Estimated by a model fitted to DFT

Calculations on Be on C's site next to Se on C's site in C (Fd-3m) with ML-estimated HSE06 yield a binding energy (positive if they attract) (Be_C(-2) + Se_C(+1) → Be_C–Se_C(-1)) of 3.53 eV.

With estimated HSE06, we obtain for a defect pair of Li on the Zn site and a vanadium interstitial in IGZO (P2/m) (alloy with ordered site occupancy) a binding energy (positive if they attract) (Li_Zn(-1) + vanadium_i(+2) → Li_Zn–vanadium_i(+1)) of 1.3 eV.

Calculations on P on Ge's site next to interstitial C in diamond-cubic Ge (Fd-3m) with estimated HSE06 yield a binding energy (positive if they attract) (between neutral defects) of 0.97 eV.

Calculations on Ba on Ga's site next to a vacancy of As in zinc-blende GaAs (F-43m) with surrogate HSE06 yield a binding energy (positive if they attract) (Fermi level at the conduction band's bottom) of 1.15 eV.

Calculations on a defect pair of Li on the W site and a Fe interstitial (Li<sub>W</sub>–Fe<sub>i</sub>) in 2H-tungsten disulfide (P6<sub>3</sub>/mmc) with ML-estimated HSE06 yield a binding energy (positive if they attract) (Li_W(-1) + Fe_i(+1) → Li_W–Fe_i(0)) of 2.45 eV.

Calculations on Si on Ga's site next to a vacancy of N in wurtzite GaN (P63mc) with ML-HSE06 yield a binding energy (positive if they attract) (Si_Ga(+1) + v_N(+1) → Si_Ga–v_N(+2)) of -0.93 eV.

With ML-estimated HSE06, we obtain for interstitial Fe next to interstitial Ni in 4H-SiC (P63mc) a binding energy (positive if they attract) (Fe_i(0) + Ni_i(0) → Fe_i–Ni_i(0)) of 0.62 eV.

With ML-predicted HSE06, we obtain for a defect pair of Mg on the Al site and a Mn interstitial (Mg<sub>Al</sub>–Mn<sub>i</sub>) in 2H-aluminum nitride a binding energy (positive if they attract) (Mg_Al(-1) + Mn_i(0) → Mg_Al–Mn_i(-1)) of 0.31 eV.

Calculations on a defect pair of Ti on the Al site and a Na interstitial (Ti<sub>Al</sub>–Na<sub>i</sub>) in theta-alumina with surrogate HSE06 yield a binding energy (positive if they attract) (Fermi level at the valence band's top) of -0.47 eV.

Calculations on a defect pair of Ca on the Zr site and a Zr self-interstitial (Ca<sub>Zr</sub>–Zr<sub>i</sub>) in m-zirconia with ML-HSE06 yield a binding energy (positive if they attract) (Fermi level at the host's own trapped hole's level) of 0.26 eV.

Calculations on As on Si's site next to interstitial Cr in diamond cubic Si (Fd-3m) with surrogate HSE06 yield a binding energy (positive if they attract) (between neutral defects) of 0.16 eV.

With surrogate HSE06, we obtain for a defect pair of Sn on the Hf site and a N interstitial (Sn<sub>Hf</sub>–N<sub>i</sub>) in monoclinic hafnium oxide (P2<sub>1</sub>/c) a binding energy (positive if they attract) (Fermi level at the host's own trapped hole's level) of 0.5 eV.